Estimated by a model fitted to DFT

a film of orthorhombic Hf₃AlN(001) on tetragonal Ta₂B(101) was studied in ML-r2SCAN+rVV10, where its interfacial work of separation equals 3.71 J/m².
a film of cubic SrTl(100) on cubic AlP(100) was studied in ML-r2SCAN+rVV10 (remark: this method failed a lab check: work of separation), where its interfacial work of separation equals 2.19 J/m².
La(001) in contact with TiSi₂(010) (C54 type) was studied in ML-r2SCAN+rVV10 (remark: this method has passed no lab check, and failed one on pairs that react), where its interfacial work of separation equals 2.79 J/m².
Within ML-r2SCAN+rVV10, a film of tetragonal Hf₂Si(211) on rhombohedral Pt₃Te₄(0001) is found to have an interfacial work of separation of 1.73 J/m².